compound  theory  remark  result
junction between Al0.25Ga0.75As and In0.375Ga0.625As0.9375Sb0.0625, strained to Al0.125Ga0.875P (001)  ML-HSE06 with spin–orbit coupling  this method failed a lab check  conduction-band edge of In0.375Ga0.625As0.9375Sb0.0625 above that of Al0.25Ga0.75As -0.48 eV
Zn0.875Cd0.125Te/InP on InP(001)  ML-HSE06 with spin–orbit coupling  this method failed a lab check  conduction-band edge of InP above that of Zn0.875Cd0.125Te -1.03 eV
junction between AlAs0.375Sb0.625 and In0.5625Ga0.4375As0.125P0.5625Sb0.3125, strained to InAs0.125P0.875 (001)  ML-HSE06 with spin–orbit coupling  this method failed a lab check  conduction-band edge of In0.5625Ga0.4375As0.125P0.5625Sb0.3125 above that of AlAs0.375Sb0.625 -0.54 eV
junction between In0.5625Ga0.4375P and Hg0.625Cd0.375S, strained to Si (001)  ML-HSE06 with spin–orbit coupling  this method failed a lab check  conduction-band edge of Hg0.625Cd0.375S above that of In0.5625Ga0.4375P -1.11 eV
junction between In0.5625Al0.4375As and GaAs0.4375Sb0.5625, strained to Al0.25Ga0.75P (110)  ML-HSE06 with spin–orbit coupling  this method failed a lab check  conduction-band edge of GaAs0.4375Sb0.5625 above that of In0.5625Al0.4375As 0.17 eV
junction between In0.875Ga0.125As and In0.625Ga0.375As0.5625Sb0.4375, strained to InAs (001)  ML-HSE06 with spin–orbit coupling  this method failed a lab check  conduction-band edge of In0.625Ga0.375As0.5625Sb0.4375 above that of In0.875Ga0.125As 0.29 eV
junction between In0.1875Al0.625Ga0.1875As and Si0.125Ge0.875, strained to GaP (001)  ML-HSE06 with spin–orbit coupling  this method failed a lab check  conduction-band edge of Si0.125Ge0.875 above that of In0.1875Al0.625Ga0.1875As 0.10 eV
junction between In0.1875Ga0.8125As0.5P0.5 and AlP, strained to GaP (001)  ML-HSE06 with spin–orbit coupling  this method failed a lab check  conduction-band edge of AlP above that of In0.1875Ga0.8125As0.5P0.5 -0.53 eV
junction between In0.1875Al0.8125As0.1875P0.8125 and In0.5Al0.5P, strained to Si (110)  ML-HSE06 with spin–orbit coupling  this method failed a lab check  conduction-band edge of In0.5Al0.5P above that of In0.1875Al0.8125As0.1875P0.8125 0.03 eV
junction between GaAs0.0625Sb0.9375 and In0.8125Ga0.1875As0.0625P0.9375, strained to Hg0.5Mg0.5Se (001)  ML-HSE06 with spin–orbit coupling  this method failed a lab check  conduction-band edge of In0.8125Ga0.1875As0.0625P0.9375 above that of GaAs0.0625Sb0.9375 -0.41 eV
junction between In0.0625Al0.375Ga0.5625Sb and Al0.1875Ga0.8125As0.125Sb0.875, strained to In0.4375Al0.5625Sb (001)  ML-HSE06 with spin–orbit coupling  this method failed a lab check  conduction-band edge of Al0.1875Ga0.8125As0.125Sb0.875 above that of In0.0625Al0.375Ga0.5625Sb -0.30 eV
junction between In0.6875Ga0.3125As and In0.9375Ga0.0625As, strained to In0.875Ga0.125As (001)  ML-HSE06 with spin–orbit coupling  this method failed a lab check  conduction-band edge of In0.9375Ga0.0625As above that of In0.6875Ga0.3125As -0.03 eV